Machine-learning estimates, not calculations

crystal & functional & remark & result \\
\hline
Pnma SrRuO3(100) on Pm-3m VIr3(110) & ML-r2SCAN+rVV10 & - & work of separation per unit area 3.59 J/m² \\
Cmcm AgCuS(010)/P4/nmm PrOI(001) & ML-r2SCAN+rVV10 & - & work of separation per unit area 0.29 J/m² \\
I4122 CdAs2(100) on Pnma BaH2(001) & ML-r2SCAN+rVV10 & - & work of separation per unit area 0.94 J/m² \\
Ti(0001)/orthorhombic perovskite-type LaInO$_{3}$(100) & ML-r2SCAN+rVV10 & this method failed a lab check: a work of adhesion's change between two substrates & interface separation energy 3.96 J/m² \\
P4/mmm TiAlN2(001) [rock salt (100)] on F-43m InP(100) & ML-r2SCAN+rVV10 & this method failed a lab check: work of separation & work of separation per unit area 1.56 J/m² \\
Fm$\bar{3}$m LaS(100)/Imma Zn$_{2}$SnO$_{4}$(010) [spinel (110)] & ML-r2SCAN+rVV10 & this method failed a lab check: work of separation & work of separation per unit area 3.39 J/m² \\
I4/mcm CuAl2(110) on R-3c GaF3(0001) & ML-r2SCAN+rVV10 & this method failed a lab check: work of separation & work of separation per unit area 1.95 J/m² \\
Fm$\bar{3}$m Co(100)/Cmc2$_{1}$ Ca$_{3}$Ti$_{2}$O$_{7}$(100) & ML-r2SCAN+rVV10 & this method failed a lab check: work of separation & work of separation per unit area 0.95 J/m² \\
Pm-3m RuAl(100) on P42/mnm MgF2(100) & ML-r2SCAN+rVV10 & this method failed a lab check: work of separation & work of separation per unit area 0.88 J/m² \\
Fm$\bar{3}$m ZrC(100)/P6$_{3}$/mmc CuS(0001) & ML-r2SCAN+rVV10 & - & work of separation per unit area 1.96 J/m² \\
Fm$\bar{3}$m Pt(111)/R$\bar{3}$m RbSmS$_{2}$(10$\bar{1}$1) & ML-r2SCAN+rVV10 & this method failed a lab check: work of separation & work of separation per unit area 1.24 J/m² \\
R-3m Y2C(10-14) on Pm-3m YbHg(111) & ML-r2SCAN+rVV10 & - & work of separation per unit area 1.73 J/m² \\
P6$_{3}$/mmc Nb$_{2}$AlC(10$\bar{1}$0)/Pm$\bar{3}$m Sc$_{3}$InN(110) & ML-r2SCAN+rVV10 & - & work of separation per unit area 2.19 J/m² \\
P4/mmm CuAu(110)/I4/mmm HfH$_{2}$(101) & ML-r2SCAN+rVV10 & - & work of separation per unit area 2.52 J/m² \\
Pm-3m TiTc(100) on P21/m HfSe3(001) & ML-r2SCAN+rVV10 & this method failed a lab check: work of separation & work of separation per unit area 2.17 J/m² \\
Fm$\bar{3}$m Al(111)/P$\bar{6}$m2 MoC(11$\bar{2}$0) & ML-r2SCAN+rVV10 & - & work of separation per unit area 3.87 J/m² \\
Pnma PdSi(011)/P4$_{2}$/mnm IrO$_{2}$(101) & ML-r2SCAN+rVV10 & - & work of separation per unit area 2.82 J/m² \\
I4$_{1}$md TaAs(103)/Im$\bar{3}$m Nb(110) & ML-r2SCAN+rVV10 & - & work of separation per unit area 3.71 J/m² \\
P6$_{3}$/mmc Re(0001)/Fm$\bar{3}$m YB$_{12}$(111) & ML-r2SCAN+rVV10 & - & work of separation per unit area 6.26 J/m² \\
Cu$_{3}$Au(111)/aluminium diboride-type YB$_{2}$(10$\bar{1}$1) & ML-r2SCAN+rVV10 & this method has passed no lab check, and failed one on pairs that react & interface separation energy 2.8 J/m² \\
Fm$\bar{3}$m Cu(110)/Pm$\bar{3}$m FeNi$_{3}$(100) & ML-r2SCAN+rVV10 & - & work of separation per unit area 4.02 J/m² \\
P2$_{1}$3 CoSi(111)/P6/mmm LaZn$_{5}$(10$\bar{1}$0) & ML-r2SCAN+rVV10 & - & work of separation per unit area 3.09 J/m² \\
Pa$\bar{3}$ MgTe$_{2}$(100)/P4$_{3}$2$_{1}$2 Y$_{2}$Ge$_{2}$O$_{7}$(001) & ML-r2SCAN+rVV10 & - & work of separation per unit area 1.1 J/m² \\
Fd$\bar{3}$m Co$_{3}$O$_{4}$(110)/P$\bar{4}$3m Cu$_{3}$NbSe$_{4}$(110) & ML-r2SCAN+rVV10 & - & work of separation per unit area 1.4 J/m² \\